{"compound": "Ca₃Pt₃RhSr₃Tl", "space_group": "Pmmn, #59", "method": "ML-r2SCAN+rVV10", "bare intraband plasma frequency ħω_p [eV]": 2.4}
{"compound": "Au₃Ge₄La₂Mg", "space_group": "P-4m2, #115", "method": "ML-r2SCAN", "bare intraband plasma frequency ħω_p [eV]": 3.6}